Task: estimate the ML-DFT-r2SCAN result for a dilute Al solute in Co [P6_3/mmc, No. 194].
Answer: solution energy referenced to the solute's elemental chemical potential -0.8 eV